formula, space group, theory, result
Zr3Ti9Al16Zn6N36, I-4, ML-r²SCAN, ε∞ 5.85
LiF3, Im-3, ML-r²SCAN and HSE06, ε∞ 2.36
BaHgS2, "C2/m, no. 12", ML-r²SCAN, r2SCAN electronic dielectric constant 4.79
Na2HgGeTe2Se2, P4mm, ML-r²SCAN and r²SCAN+rVV10, ε∞ 7.72
InAlPdO4, "R3c, no. 161", ML-r²SCAN, ε∞ 5.00
SrSn2O3, "Pcca, no. 54", ML-r²SCAN, ε∞ 4.46
Cs2Rb4V12Hg3O36, "C2/c, no. 15", ML-HSE06, ε∞ 3.26
BaIrWO6, "P312, no. 149", ML-HSE06, ε∞ 4.55
Ba3Y2In2Se2S6, "R-3c, no. 167", ML-HSE06, ε∞ 5.79
KBaHfTaO6, "I-4, no. 82", ML-r²SCAN, r2SCAN electronic dielectric constant 4.51
FeCrMoO6, "P42nm, no. 102", ML-r²SCAN+U and HSE06, ε∞ 6.65
LuYCu2O4, "R-3m, no. 166", ML-HSE06, ε∞ 4.14
Ti2TeBr2, C2/m, ML-HSEsol, ε∞ 6.63
monoclinic Ba2BiSbO6, -, ML-r²SCAN, ε∞ 4.90
K3Li2Ti2F11, "Cm, no. 8", ML-HSE06, ε∞ 2.09
In2TeS2, "Immm, no. 71", ML-HSE06, ε∞ 7.77
AgMgGe22O46, "P2/m, no. 10", ML-HSE06, ε∞ 4.09
La2GaScO6, "P21/c, no. 14", ML-r²SCAN, ε∞ 4.64
Ra2Cu2O5, "Pna21, no. 33", ML-HSE06, ε∞ 4.10
CaY2O4, "Fd-3m, no. 227", ML-PBE0, ε∞ 3.26
La3Y3BiAsS12, "Imma, no. 74", ML-HSE06, ε∞ 6.98
Y(BiF4)3, "P63/m, no. 176", ML-HSE06, ε∞ 3.02
Cs2RbCrF7, P2/c, ML-r²SCAN+U and HSE06, ε∞ 2.22
Sc2ZrO5, "Cmc21, no. 36", ML-r²SCANh, ε∞ 3.72